Estimated by a model fitted to DFT

ML-r²SCAN+rVV10 run on Rh (110) on a CsH (100) substrate (remark: this method failed a lab check: work of separation) finished: work of separation W_sep = 1.56 J/m^2
ML-r²SCAN+rVV10 run on B6P (01-12) on a Ge2ON2 (100) substrate finished: work of separation W_sep = 3.47 J/m^2
ML-r²SCAN+rVV10 run on P-3m1 Sc2C(0001) on R-3m Sr3V2O8(0001) (remark: this method failed a lab check: work of separation) finished: work of separation W_sep = 1.21 J/m^2
ML-r²SCAN+rVV10 run on Al (111) on a MoB2 (10−14) substrate (remark: this method has passed no lab check, and failed one on pairs that react) finished: work of separation W_sep = 2.68 J/m^2
ML-r²SCAN+rVV10 run on Os (10-10) on a HfC (100) substrate finished: work of separation W_sep = 3.6 J/m^2
ML-r²SCAN+rVV10 run on WS2 (0001) on a CuInTe2 (103) substrate finished: work of separation W_sep = 0.19 J/m^2
ML-r²SCAN+rVV10 run on cubic BN (110) on a Cu2GeSe3 (010) substrate finished: work of separation W_sep = 0.3 J/m^2
ML-r²SCAN+rVV10 run on Pnnm CaBr2(110) on P42/mnm SnO2(100) finished: work of separation W_sep = 0.77 J/m^2
ML-r²SCAN+rVV10 run on ThRh3 (100) on a PbBrF (001) substrate (remark: this method failed a lab check: work of separation) finished: work of separation W_sep = 1.15 J/m^2
ML-r²SCAN+rVV10 run on CdP2 (110) on a SrMoO4 (001) substrate finished: work of separation W_sep = 0.59 J/m^2
ML-r²SCAN+rVV10 run on ZrSi2 (021) on a HgIn (01-12) substrate finished: work of separation W_sep = 1.33 J/m^2
ML-r²SCAN+rVV10 run on As2O5 (100) on a CuGaO2 (01-12) substrate finished: work of separation W_sep = 1.44 J/m^2
ML-r²SCAN+rVV10 run on Sb2Te (0001) on a PdAs2 (111) substrate finished: work of separation W_sep = 1.06 J/m^2
ML-r²SCAN+rVV10 run on Bi(0001) on ScN(001) (rock salt structure) (remark: this method failed its lab check) finished: work of separation W_sep = 0.49 J/m^2
ML-r²SCAN+rVV10 run on Mo2B (001) on a Ru (0001) substrate finished: work of separation W_sep = 5.56 J/m^2
ML-r²SCAN+rVV10 run on NbAu2 (10-10) on a La2O2Te (101) substrate (remark: this method failed a lab check: work of separation) finished: work of separation W_sep = 1.58 J/m^2